Estimates for ideal, clean interfaces

CrB-type TaB (010) covered by tetragonal TaP (103); ML-r²SCAN+rVV10; work of separation 4.9 J/m²
monoclinic ZnWO₄ (110) covered by hexagonal MoSe₂ (0001); ML-r²SCAN+rVV10; work of separation 0.4 J/m²
rhombohedral NdAlO₃ (112̄0) covered by cubic ZrB₁₂ (110); ML-r²SCAN+rVV10 (remark: this method failed a lab check: work of separation); work of separation 2.4 J/m²
Fm-3m Ag(100) on P63/mcm Ti5Si3(10-10); ML-r²SCAN+rVV10; work of separation 2.9 J/m²